Approximate values from a learned model for real and hypothetical materials (not simulated directly)

Co3RuSb8 in P2/m / ML-DFT (r2SCAN) / interband ε2 (5 eV): 11
MgHRuRh in P4mm / ML-DFT (r2SCAN) / interband ε2 (5 eV): 6.5
La4Ir3Zn in I4/mmm / ML-DFT (r2SCAN) / interband ε2 (5 eV): 10
LaAg5Al2 in Immm / ML-DFT (r2SCAN) / interband ε2 (5 eV): 5.8
Y2PdZnAl4 in Amm2 / ML-DFT (r2SCAN) / interband ε2 (5 eV): 8.3
LaRhIrSi2 in I-4m2 / ML-DFT (r2SCAN) / interband ε2 (5 eV): 9
ZrNiRhAl in F-43m / ML-DFT (r2SCAN) / interband ε2 (5 eV): 13
ZrPtB4 in Cmmm / ML-DFT (r2SCAN) / interband ε2 (5 eV): 9
Ca8Pd2Sn in C2/m / ML-DFT (r2SCAN) / interband ε2 (5 eV): 3.8
La2RhAgC in P4/mmm / ML-DFT (r2SCAN) / interband ε2 (5 eV): 6.2
Pr4Cr2Co10B5 in Pnnm / ML-DFT (r2SCAN) / interband ε2 (5 eV): 8.5
ZrNi2Ga5 in Fmmm / ML-DFT (r2SCAN) / interband ε2 (5 eV): 12